# Predictions of a model fitted to DFT

We ran ML-r2SCAN on Ti₆IrSnO (titanium iridium tin oxide) [No. 10] and found that its predicted energy gap is 0.00 eV.
We ran ML-r2SCAN on SrCa₂Sc₆Ag₃Rh₆ [No. 65] and found that its bulk modulus is 76 GPa.
We ran ML-r2SCAN+U on Mn2VO3(SbO4) [Cm] (at 300 K) and found that its phonon thermal conductivity of the isotopically pure crystal is 1.87 W/m·K.
When the (100) face of Rb₂Mg₂Mo₃O₁₂ (rubidium magnesium molybdenum oxide) [No. 198] is calculated with ML-r2SCAN, the surface energy is 0.50 J m-2.